Machine-learning estimates, not calculations

Within estimated r2SCAN+rVV10, I-4 ZnIn2Se4(100) on Fm-3m BaO(100) is found to have a work of separation of 0.27 J/m². Within estimated r2SCAN+rVV10, rhombohedral ZnTiO₃(0001) on an orthorhombic InS(010) substrate is found to have a work of separation of 0.44 J/m². Within estimated r2SCAN+rVV10, rhombohedral BiAlO₃(112̄0) on an orthorhombic ZnSiN₂(010) substrate is found to have a work of separation of 2 J/m². cubic HfMo₂(100) on a tetragonal Zr₃Ge(100) substrate was studied in estimated r2SCAN+rVV10, where its work of separation equals 4.18 J/m². Within estimated r2SCAN+rVV10, Pnma ZrGe(110) on I4/mmm In(110) is found to have a work of separation of 1.58 J/m². hexagonal MoN(112̄0) on an orthorhombic Ta₃N₅(110) substrate was studied in estimated r2SCAN+rVV10 (remark: this method failed a lab check: work of separation), where its work of separation equals 2.62 J/m². Within estimated r2SCAN+rVV10, cubic BeSe(100) on a cubic C(110) substrate is found to have a work of separation of 1 J/m². Within estimated r2SCAN+rVV10, W(110) [Im3̄m] on an orthorhombic Sr₂GeSe₄(010) substrate (remark: this method failed a lab check: work of separation) is found to have a work of separation of 1.73 J/m². Within estimated r2SCAN+rVV10, cubic TmIn₃(110) on a cubic CaTe(100) substrate (remark: this method failed a lab check: work of separation) is found to have a work of separation of 0.73 J/m². rhombohedral RbErS₂(101̄4) on a tetragonal La₂O₂Te(103) substrate was studied in estimated r2SCAN+rVV10, where its work of separation equals 1.05 J/m². Within estimated r2SCAN+rVV10, tetragonal Ca₄As₂O(101) on an orthorhombic CaCl₂(100) substrate is found to have a work of separation of 0.58 J/m². Pm-3m TaIr3(111) on P63/mmc Ru(0001) was studied in estimated r2SCAN+rVV10, where its work of separation equals 6.2 J/m². trigonal CaMg₂Sb₂(0001) on a rhombohedral InSe(0001) substrate was studied in estimated r2SCAN+rVV10, where its work of separation equals 0.32 J/m². Within estimated r2SCAN+rVV10, trigonal AgScSe₂(101̄0) on a cubic NaCl(100) substrate is found to have a work of separation of 0.38 J/m². Pm-3n Mo3Si(100) on R-3m PtTe(0001) was studied in estimated r2SCAN+rVV10, where its work of separation equals 2.23 J/m². Within estimated r2SCAN+rVV10, cubic LiH(100) on a cubic SnF₃(100) substrate is found to have a work of separation of 0.49 J/m².